ML-DFT (r2SCAN) gives WPa₄Y₆Ca₄O₂₆ [Fd-3m, #227] a h⁺ polaron binding energy of 312 meV. ML-r2SCAN+rVV10 and r2SCAN gives BAsSe3 [Cmc21] a h⁺ polaron binding energy of 23 meV. ML-r2SCAN+rVV10 and r2SCAN gives ThGeS₃ [Pnma, #62] a h⁺ polaron binding energy of 45 meV. ML-DFT (r2SCAN) gives InCsO₂ [R-3m, #166] a h⁺ polaron binding energy of 234 meV.